Neural-network predictions for known or invented materials (not first-principles results)

When DyWO4Cl (P-1) is calculated with ML-r2SCAN, the mean electron mass is 1.70 electron masses. When crystalline Nb3Ru/a-ZrO2 is calculated with ML-r2SCAN (remark: a learned potential made the glass; this method failed a lab check), the effective work function is 3.80 eV. We ran ML-r2SCAN on CsLi2Tl2ScH8 (P-3m1) and found that its shear modulus is 11.2 GPa. When Zr2CuO5(001) surface (C2) (from the bulk band edges) is calculated with ML-r2SCAN, the ionization potential is 6.30 eV. When Os(0001) on OsB2(110) (ruthenium diboride structure) is calculated with ML-r2SCAN+rVV10 (remark: this method failed a lab check), the work of separation is 4.71 J/m². We ran ML-r2SCAN on Mn2InLuN2(10-14) surface (P63/mmc) and found that its work function is 3.66 eV. When Nb4ZnTe4 (Cmc21) is calculated with ML-r2SCAN, the bulk modulus is 35.6 GPa. When the β-Al0.75Ga1.25O3/β-Al1.5In0.25Ga0.25O3 interface, strained to β-Al0.5Ga1.5O3 (010) is calculated with an ML model of a dielectric-dependent hybrid+SOC (remark: this method failed a lab check), the electron barrier from the first layer into the second is 0.16 eV. When WAl2N4(0001) surface (P63/mmc) is calculated with ML-r2SCAN+rVV10, the ionization potential is 6.19 eV. When In0.5Ga0.5As0.5Sb0.5/InAs on GaSb(001) is calculated with ML-HSE06+SOC (remark: this method failed a lab check), the electron barrier from the first layer into the second is -0.38 eV. We ran ML-r2SCAN with hybrid band edges on the a-Tm0.8Hf0.2O1.6/GaN heterojunction (remark: a learned potential made the glass; this method failed a lab check; 4f levels left out) and found that its electron barrier is 1.52 eV. When non-crystalline Ga–Ge–Sb–Se (8 at.% Ga, 10 at.% Ge, 17 at.% Sb and 65 at.% Se) is calculated with ML-r2SCAN+D3 (remark: a learned potential made the glass), the estimated gap without tail states is 1.63 eV.